ML-r2SCAN+rVV10 gives body-centered cubic Mo (110)/rhombohedral SrCN2 (01-12) (remark: this method failed a lab check) a work of interfacial separation of 1.13 J m⁻².
ML-r2SCAN+rVV10 predicts that matlockite-type NdOCl (001)/rhombohedral MoS2 (0001) (remark: this method failed a lab check) has a work of interfacial separation of 0.26 J m⁻².
ML-r2SCAN+rVV10 predicts that 3C-Ag (110)/rhombohedral ZrCl2 (0001) (remark: this method failed a lab check) has a work of interfacial separation of 0.44 J m⁻².
ML-r2SCAN+rVV10 predicts that P-3m1 BaMg2As2(0001) on Pmn21 Te2SO7(110) (remark: this method failed a lab check) has a work of interfacial separation of 1.03 J m⁻².
ML-r2SCAN+rVV10 gives tetragonal Sn (110)/cubic Na2S (110), lattice match 2 (remark: this method failed a lab check) a work of interfacial separation of 0.57 J m⁻².
ML-r2SCAN+rVV10 predicts that hexagonal Nb5N6 (0001)/cubic BAs (110) (remark: this method failed a lab check) has a work of interfacial separation of 1.76 J m⁻².
ML-r2SCAN+rVV10 predicts that cubic InSb (110)/tetragonal TaAs (103) (remark: this method failed a lab check) has a work of interfacial separation of 0.97 J m⁻².
ML-r2SCAN+rVV10 gives quartz-type AlAsO4 (01-12)/monoclinic Ag2SiS3 (001) (remark: this method failed a lab check) a work of interfacial separation of 0.61 J m⁻².
ML-r2SCAN+rVV10 predicts that Pnma Ir2Si(001) on R-3m RbYS2(11-20) (remark: this method failed a lab check) has a work of interfacial separation of 1.32 J m⁻².
ML-r2SCAN+rVV10 gives hexagonal Mg (0001)/cubic LaSn3 (111) (remark: this method failed a lab check) a work of interfacial separation of 1.20 J m⁻².
ML-r2SCAN+rVV10 predicts that cubic RuAl (100)/tetragonal SnO2 (100) (remark: this method failed a lab check) has a work of interfacial separation of 2.89 J m⁻².
ML-r2SCAN+rVV10 gives R-3c AlF3(10-14) on R-3m SnSb2Te4(0001), fit 2 (remark: this method failed a lab check) a work of interfacial separation of 0.16 J m⁻².
ML-r2SCAN+rVV10 predicts that rhombohedral SmSI (0001)/cubic perovskite SrMnO3 (110) (remark: this method failed a lab check) has a work of interfacial separation of 0.24 J m⁻².
ML-r2SCAN+rVV10 gives body-centered cubic Ta (100)/NaCl-type KH (100) (remark: this method failed a lab check) a work of interfacial separation of 0.91 J m⁻².
ML-r2SCAN+rVV10 gives face-centered cubic Pd (100)/cubic YSe (100) (remark: this method failed a lab check) a work of interfacial separation of 3.03 J m⁻².
ML-r2SCAN+rVV10 gives tetragonal AgAlSe2 (101)/orthorhombic SrSi6N8 (100) (remark: this method failed a lab check) a work of interfacial separation of 1.44 J m⁻².